Estimated by a model fitted to DFT

1. Li (110) on top of spinel-structured MgGa2O4 (001): surrogate r2SCAN+rVV10 (remark: this method failed a lab check: a work of adhesion's change between two substrates) ideal work of separation 1.49 J/m²
2. LiBr (110) [Fm-3m] on top of V2MoO8 (010) [Cmm2]: surrogate r2SCAN+rVV10 ideal work of separation 0.55 J/m²
3. Rb2TeCl6 (100) [Fm-3m] on top of Ba2ZnSb2 (010) [Ibam]: surrogate r2SCAN+rVV10 ideal work of separation 0.31 J/m²
4. PdGa (100) [P2_13] on top of Hf5Te4 (100) [I4/m]: surrogate r2SCAN+rVV10 ideal work of separation 0.98 J/m²
5. PdSi (101) [Pnma] on top of Fe (100) [Im-3m]: surrogate r2SCAN+rVV10 ideal work of separation 3.43 J/m²
6. ZrW2 (110) [Fd-3m] on top of ErMg (110) [Pm-3m]: surrogate r2SCAN+rVV10 ideal work of separation 3.6 J/m²
7. Ti3AlC2 (0001) [P6_3/mmc] on top of MoSi2 (101) [I4/mmm]: surrogate r2SCAN+rVV10 ideal work of separation 4.23 J/m²
8. CuSbS2 (001) [Pnma] on top of InGaAs2 (001) [P-4m2] [zincblende (100)]: surrogate r2SCAN+rVV10 ideal work of separation 0.62 J/m²
9. Zr5Te6 (11-20) [P-3m1] on top of InGaAs2 (100) [P-4m2] [zincblende (110)]: surrogate r2SCAN+rVV10 (remark: this method failed a lab check: work of separation) ideal work of separation 1.01 J/m²
10. HfSiS (001) [P4/nmm] on top of SrRuO3 (010) [Pnma]: surrogate r2SCAN+rVV10 ideal work of separation 0.75 J/m²
11. Ni3N (11-21) [P6_322] on top of Ta2N (10-10) [P-31m]: surrogate r2SCAN+rVV10 ideal work of separation 4.11 J/m²
12. SnWO4 (010) [Pnna] on top of LiCoO2 (0001) [R-3m]: surrogate r2SCAN+rVV10 ideal work of separation 1.02 J/m²
13. TaN (10-11) [P-6m2] on top of SiSe2 (110) [Ibam]: surrogate r2SCAN+rVV10 (remark: this method failed a lab check: work of separation) ideal work of separation 2.02 J/m²
14. Pd (111) on top of MnP-structured PdSi (011): surrogate r2SCAN+rVV10 (remark: this method has passed no lab check, and failed one on pairs that react) ideal work of separation 3.79 J/m²
15. P3121 IrGe4(0001) on F-43m GaN(111)B: surrogate r2SCAN+rVV10 (remark: this method failed a lab check: work of separation) ideal work of separation 3.11 J/m²
16. P-3m1 CaMg2As2(0001) on Fm-3m CeO2(111): surrogate r2SCAN+rVV10 ideal work of separation 0.97 J/m²